# Output of a DFT surrogate for real and hypothetical materials (not calculations)

| Formula | Theory | Remark | Formation energy per atom (E<sub>form</sub>) [eV per atom] |
|---|---|---|---|
| amorphous Si51Ta43Fe6 oxynitride with 76% N | ML-r2SCAN+rVV10 | a learned potential made the glass | -1.5 |
| melt-quenched amorphous Hf<sub>0.51</sub>Y<sub>0.32</sub>Zr<sub>0.17</sub>O<sub>1.293</sub>N<sub>0.365</sub> | ML-r2SCAN+rVV10 | a learned potential made the glass | -3.3 |
| amorphous Zr72Sr17La11 oxide | ML-r2SCAN+rVV10 | a learned potential made the glass | -3.6 |
| melt-quenched amorphous Ga<sub>21</sub>Ge<sub>20</sub>Te<sub>59</sub> (at.%) | ML-r2SCAN+rVV10 | a learned potential made the glass | -0.1 |
| melt-quenched amorphous B<sub>24</sub>P<sub>36</sub>N<sub>40</sub> (at.%, 2.682 g/cm3) | ML-r2SCAN+rVV10 | a learned potential made the glass | -0.6 |
| melt-quenched amorphous Hf<sub>0.45</sub>Zr<sub>0.31</sub>Si<sub>0.24</sub>O<sub>1.24</sub>N<sub>0.507</sub> | ML-r2SCAN+rVV10 | a learned potential made the glass | -2.9 |
| amorphous B95Ti5 oxide | ML-r2SCAN+rVV10 | a learned potential made the glass | -2.6 |
| a-Co<sub>60</sub>Fe<sub>24</sub>Ga<sub>8</sub>B<sub>8</sub> (at.%) | ML-DFT-r2SCAN | a learned potential made the glass | 0.0 |
| a-Zr<sub>64</sub>Cr<sub>12</sub>Hf<sub>11</sub>B<sub>13</sub> (at.%) | ML-DFT-r2SCAN | a learned potential made the glass | 0.0 |
| melt-quenched amorphous Ge<sub>58</sub>Te<sub>22</sub>S<sub>20</sub> (at.%) | ML-r2SCAN+rVV10 | a learned potential made the glass | 0.0 |
| melt-quenched amorphous (Ta<sub>2</sub>O<sub>5</sub>)<sub>0.6</sub>(TeO<sub>2</sub>)<sub>0.4</sub> | ML-r2SCAN+rVV10 | a learned potential made the glass | -2.6 |
| melt-quenched amorphous (Ta<sub>2</sub>O<sub>5</sub>)<sub>0.676</sub>(Nb<sub>2</sub>O<sub>5</sub>)<sub>0.176</sub>(SiO<sub>2</sub>)<sub>0.148</sub> | ML-r2SCAN+rVV10 | a learned potential made the glass | -3.0 |
| melt-quenched amorphous (Al<sub>2</sub>O<sub>3</sub>)<sub>0.582</sub>(La<sub>2</sub>O<sub>3</sub>)<sub>0.236</sub>(HfO<sub>2</sub>)<sub>0.182</sub> | ML-r2SCAN+rVV10 | a learned potential made the glass | -3.4 |
| melt-quenched amorphous La<sub>0.37</sub>Si<sub>0.24</sub>Mg<sub>0.22</sub>B<sub>0.17</sub>O<sub>0.724</sub>N<sub>0.524</sub> | ML-r2SCAN+rVV10 | a learned potential made the glass | -2.4 |
| melt-quenched amorphous P<sub>0.51</sub>Ca<sub>0.49</sub>O<sub>1.135</sub>N<sub>0.42</sub> | ML-r2SCAN+rVV10 | a learned potential made the glass | -2.5 |
| melt-quenched amorphous Si<sub>0.56</sub>Al<sub>0.44</sub>O<sub>0.853</sub>N<sub>0.618</sub> | ML-r2SCAN+rVV10 | a learned potential made the glass | -2.2 |